Machine-learning estimates, not calculations

At the ML-predicted r²SCAN+rVV10 level, cubic Laves phase ZrW2(110)/D022 NbGa3(112) shows a work of separation of 4.14 J/m².
At the ML-predicted r²SCAN+rVV10 level, bcc Cs(110)/tetragonal NiSi3P4(102) (remark: this method failed a lab check: work of separation) shows a work of separation of 1.03 J/m².
At the ML-predicted r²SCAN+rVV10 level, monoclinic YTaO4(010)/tetragonal AgAuF4(112) shows a work of separation of 0.84 J/m².
According to ML-predicted r²SCAN+rVV10, cubic YPd3(111)/L21 Co2FeAl(110) has a work of separation of 3.36 J/m².
At the ML-predicted r²SCAN+rVV10 level, Be(0001)/Sc-terminated aluminium diboride-type ScB2(11−21) (remark: this method has passed no lab check, and failed one on pairs that react) shows a work of separation of 1.9 J/m².
At the ML-predicted r²SCAN+rVV10 level, Ag(001)/Al-terminated γ-LiAlO2-type LiAlO2(101) (remark: this method failed a lab check: a work of adhesion's change between two substrates) shows a work of separation of 0.89 J/m².
According to ML-predicted r²SCAN+rVV10, monoclinic Nb2Se(001)/tetragonal RbAlF4(001) (remark: this method failed a lab check: work of separation) has a work of separation of 0.16 J/m².
According to ML-predicted r²SCAN+rVV10, Hf(0001)/scheelite-type CaWO4(001) (remark: this method failed a lab check: a work of adhesion's change between two substrates) has a work of separation of 2.16 J/m².